Surrogate-model predictions

compound; case; functional; result
4H-SiC; mobile interstitial Mg carrying total charge +2; ML-predicted HSE06; hopping barrier for long-range diffusion 2.46 eV
wurtzite ZnO; +2 state of interstitial Te; ML-r2SCAN; migration barrier 0.75 eV